Estimates, from a fitted model

Columns: ML-estimated thermal conductivity [W/(m K)]; ML-estimated formation enthalpy [eV/atom]; ML-estimated Debye θ [K]; ML-estimated melting point [K]
CuPS2 (Pnma) = 2.00 -0.30 331 806
AgBi2Ho = 25.9 -0.53 162 1177
Ag8K2Se8SnSr = 0.270 -0.61 169 1107
MoO7V2 = 2.99 -2.25 387 1312
GeO2Pb = 2.68 -1.38 242 1106
Ho5Pd2Sb = 2.46 -0.87 191 1543
Cu2O4Sn = 5.8 -1.25 418 1498
Ca2.8Ba0.2Ru2O7 = 2.60 -2.30 452 1797
BeSbYb = 3.77 -0.65 246 1605
Ga2Fe = 3.23 -0.16 401 1054
C2Cr4S3Si2Te8 = 1.43 -0.28 219 1040
Er2O7Pd2 = 4.81 -2.17 440 1917
Zr0.5Rb0.5NiSb = 7.7 -0.61 217 1380
Ag9BiTe6 = 0.228 -0.14 139 977
B3Ca4FeO10 = 3.35 -2.96 521 1536
V0.32Ga0.75Se2 = 1.62 -0.66 204 1079